Learned estimates of DFT results for materials that may not exist:

ML-HSE06 with spin–orbit coupling run on In0.25Ga0.75Sb/GaSb on Al0.375Ga0.625Sb(001) finished: estimated second layer's gap = 0.544 eV